Rough figures, taken from calculations and perturbed at random

{"formula": "monoclinic HfO2", "case": "complex of N at a site normally held by O and the Mg-on-Hf substitution at nearest-neighbour separation", "xc": "approximate HSE06", "remark": "the host may rearrange around Mg_Hf–N_O(+5); Mg_Hf–N_O(+5) may not be converged; Mg_Hf–N_O(+3) has rearranged away from the named sites", "transition level for +5/+3 relative to the VBM [eV]": 0}